| formula | symmetry | case | functional | remark | result |
|---|---|---|---|---|---|
| Mg6Re6B4Te15S6 | P3 | at 300 K | ML-r2SCAN | - | lattice contribution to thermal conductivity in the isotopically pure limit 4.4 W m-1 K-1 |
| C22H16N2O2 | P-1 | - | ML-GW (G₀W₀@r2SCAN) | - | predicted bandgap 3.97 eV |
| Cu(111) (Fm-3m) on top of Bi4Si3O12(100) (I-43d), fit 3 | - | - | ML-r2SCAN+rVV10 with HSE06 band edges | this method failed a lab check | n-type barrier height 2.17 eV |
| RaMgSnTe3 | P21/m | - | ML-r2SCAN+rVV10 | - | formation energy from the elements -1.09 eV/atom |